Machine-learning estimates, not calculations

ML-predicted r2SCAN+rVV10 gives CaO2(001) on a CdZnTe2(001) [zincblende (100)] substrate a work of separation of 0.38 J/m².
ML-predicted r2SCAN+rVV10 predicts that Li2Se(111) on a CaAgAs(10-10) substrate has a work of separation of 0.94 J/m².
ML-predicted r2SCAN+rVV10 gives Fm-3m HgF2(110) on Pnma LaFeO3(100) a work of separation of 2.03 J/m².
ML-predicted r2SCAN+rVV10 predicts that the Ba(110)/SiO2(0001) (quartz type) interface (remark: this method failed a lab check: a work of adhesion's change between two substrates) has a work of separation of 0.4 J/m².
ML-predicted r2SCAN+rVV10 predicts that Ru7B3(0001) on a HfSe2(0001) substrate (remark: this method failed a lab check: work of separation) has a work of separation of 1.64 J/m².
ML-predicted r2SCAN+rVV10 predicts that AcH2(111) on a Sm(0001) substrate has a work of separation of 1.55 J/m².
ML-predicted r2SCAN+rVV10 predicts that YP(100) on a Ta(111) substrate has a work of separation of 2.55 J/m².
ML-predicted r2SCAN+rVV10 gives SrPd2(100) on a ZnGeP2(100) substrate (remark: this method failed a lab check: work of separation) a work of separation of 2.66 J/m².
ML-predicted r2SCAN+rVV10 predicts that HgCdTe2(001) [zincblende (100)] on a PrOI(001) substrate has a work of separation of 0.19 J/m².
ML-predicted r2SCAN+rVV10 predicts that WC(10-10) on an InF3(11-20) substrate (remark: this method failed a lab check: work of separation) has a work of separation of 0.72 J/m².
ML-predicted r2SCAN+rVV10 predicts that Cmcm YGe(111) on P63/mmc WSe2(0001) (remark: this method failed a lab check: work of separation) has a work of separation of 0.53 J/m².
ML-predicted r2SCAN+rVV10 gives Ta2Ni(211) on an Ir(100) substrate a work of separation of 6.92 J/m².
ML-predicted r2SCAN+rVV10 predicts that tetragonal MoO2(100) on a Nb3B4(001) substrate has a work of separation of 3.03 J/m².
ML-predicted r2SCAN+rVV10 predicts that Cmcm YSi(001) on I4/mmm La2O2Te(101) (remark: this method failed a lab check: work of separation) has a work of separation of 1 J/m².
ML-predicted r2SCAN+rVV10 predicts that Cu3NbS4(100) on a Bi2TeO6(010) substrate has a work of separation of 0.77 J/m².
ML-predicted r2SCAN+rVV10 predicts that the Zr(0001)/Al2O3(0001) (corundum type) interface (remark: this method failed a lab check: a work of adhesion's change between two substrates) has a work of separation of 1.95 J/m².